A fitted model's guesses for materials that may not exist.

[ML-r²SCAN] trigonal HfPt9Bi2 (space group P3m1) (remark: probably metallic, and in good metals electrons carry most of the heat): minimum lattice thermal conductivity = 0.520 W/(m K)
[ML-r²SCAN] ScCu2Pt (space group Fm-3m) (remark: probably metallic, and in good metals electrons carry most of the heat): minimum lattice thermal conductivity = 0.734 W/(m K)
[ML-r2SCAN+rVV10] Ti3TePo5 (space group P3m1) (remark: probably metallic, and in good metals electrons carry most of the heat): minimum lattice thermal conductivity = 0.336 W/(m K)
[ML-r²SCAN] trigonal Sr2Ag4SnGe3 (space group P3) (remark: probably metallic, and in good metals electrons carry most of the heat): minimum lattice thermal conductivity = 0.495 W/(m K)